ML estimates for materials that may not exist (not first-principles results).

melt-quenched amorphous 54.7HfO₂·18.6La₂O₃·21.1SrO·5.6Nb₂O₅ | ML-r²SCAN+rVV10 (remark: a learned potential made the glass) | density 7.06 g/cm³
Ba2Be2TiO6 (R-3m) | ML-DFT (r2SCAN) | hole mass 1.64 m_e
AuAs5Te8 (C2) | ML-hybrid DFT (HSE06) | predicted band gap 0.11 eV
hexagonal Ba₄DyPaSb₂O₁₃ (P6₃/m) | ML-DFT (r2SCAN) | formation energy -2.99 eV/atom
Rb2MoO3(SO3) (Pnma) | ML-DFT (r2SCAN) (remark: without LO-TO splitting) | highest zone-center phonon 1148 cm-1
orthorhombic YNaS₂ (Pnma), magnesium substituting for sodium (Mg_Na), growth conditions most conducive to defect formation | ML-r²SCAN with HSE06 band edges (remark: further charges may be stable) | formation energy with Fermi level in mid gap -0.64 eV
tetragonal Ca₂Co₃PdSi₄ (P4̄m2) | ML-DFT (r2SCAN) | plasma frequency 3.36 eV
WSi₂(110) contact to α-In₂Se₃ monolayer (tetrahedral In down) | ML-r²SCAN+rVV10 with HSE06 band edges (remark: this method failed a lab check) | electron barrier 0.15 eV
rhombohedral Rh₃Sn₂Ga (R3m) | ML-DFT (r2SCAN) | plasma energy in r2SCAN 5.20 eV
melt-quenched amorphous B₇₄N₂₆ (density 2.633 g/cm³) | ML-r²SCAN+rVV10 (remark: a learned potential made the glass) | formation energy -0.33 eV/atom
monoclinic Ca₄V₂O₉ (P2₁/c), vacancy on the vanadium sublattice (v_V) | ML-hybrid DFT (HSE06) (remark: further charges may be stable) | transition level above valence band (0/-1) 2.40 eV
BiTaO₄(010) on a SnWO₄(010) substrate | ML-r²SCAN+rVV10 with HSE06 band edges | valence offset (film less substrate) -1.41 eV
melt-quenched amorphous 51.9TeO₂·40TiO₂·5.9Bi₂O₃·2.2Nb₂O₅ | ML-DFT (r2SCAN) (remark: a learned potential made the glass) | static dielectric constant 25.2
Hg in Rh at 600 K | ML-DFT (r2SCAN) | free energy of segregation to grain boundaries -0.71 eV
rhombohedral La₃Au₃BiSb₃ (R3c), temperature: 300 | ML-DFT (r2SCAN) | mean lattice thermal conductivity with one isotope of each element at 300 K by the Boltzmann equation in r2SCAN 1.30 W/(m K)
tetragonal SrPt₃As (201) (P4/nmm) | an ML model of the study of adsorption in HSE06 (starting from r²SCAN's structures) | adsorption energy of H by HSE06 -0.71 eV